# Predictions of a model fitted to DFT for materials that may not exist

PdCuSnSe3 [P2/c] was studied in ML-r2SCAN meta-GGA, where its bulk modulus equals 61 GPa.

Within ML-r2SCAN meta-GGA, TaMg3O5 [I-4m2] is found to have a plasma frequency of 2.06 eV.

Within an ML model of a dielectric-dependent hybrid+SOC, β-Al0.75Ga1.25O3/β-Al1.25In0.25Ga0.5O3 on β-Al0.5Ga1.5O3(−201) (remark: this method failed a lab check) is found to have an electron barrier from the first layer into the second of 0.17 eV.

Mg5Si4O13Ca2 [P1] was studied in ML-r2SCAN+rVV10, where its bulk modulus equals 105 GPa.

BiGaSe3 [Ama2] (at 300 K) was studied in ML-r2SCAN meta-GGA, where its isotopically pure lattice thermal conductivity equals 1.31 W/(m K).

4H-SiC with an a-N0.8Si0.2O2.4 overlayer was studied in ML-r2SCAN with hybrid band edges (remark: a learned potential made the glass; this method failed a lab check), where its electron barrier equals 2.26 eV.

Within ML-r2SCAN meta-GGA, P at infinite dilution in fcc Pd is found to have a heat of solution from its element of -0.94 eV.

glassy Te51S31Al14Sb4 was studied in ML-r2SCAN+rVV10 (remark: a learned potential made the glass), where its density equals 4.61 g/cm³.